Crystal; Space group; Functional; Predicted band gap [eV]
BiIF2; P3m1; ML-HSEsol; 2.89
tetragonal Li2BeZnAs2; I-42d; ML-HSEsol; 1.76